At the ML-r²SCAN shifted to the HSE06 gap level, KSrCuH4 in P21/m shows a birefringence at a wavelength of 589 nm of 0.066.
According to ML-r2SCAN, Zn2SnGeO6 in Pm-3 has an average sound velocity of 4.37 km/s.
According to ML-r2SCAN, Sr3Nb6Si4O26 in P-62m has a magnitude of the hydrostatic piezoelectric coefficient dh of 1.61 pC/N.
According to ML-r2SCAN, ScVAlC in P-6m2 has a Re(ε) at 633 nm of 2.8.
At the ML-r2SCAN level, Sc2MgIn in Pmma shows a R at λ = 650 nm of 57.4 %.
According to ML-HSE06, CaZn2CrN4 in P-1 has an optical birefringence of 0.203.
At the ML-r2SCAN level, Pt7AlP2 in I4/mmm shows a R at λ = 650 nm of 58.9 %.
According to ML-r²SCAN+rVV10 with HSE06 band edges, Yb(In) in AgIn5Se8 in P-42m (at the allowed chemical potentials that minimize its formation energy) (remark: further charges may be stable) has a formation energy at the VBM for charge state +1 of 1.10 eV.
At the ML-r2SCAN level, the (1 1 -1) Cs2P3Cl surface in C2/c (from the bulk band edges) shows an electron affinity χ of 1.83 eV.
According to ML-r²SCAN+rVV10, MoS2(0001) [P63/mmc]/Ca3PN(110) [Pm-3m] has a d_min (film–substrate) of 2.87 Å.
According to ML-r2SCAN, CaCu2Sn4 in I4/mmm has a hyperbolic bandwidth of 0.000 eV.
According to ML-r²SCAN+rVV10 and r²SCAN, Sn2(BF4)F3 in Pnma has a highest polar LO phonon frequency of 1100 cm^-1.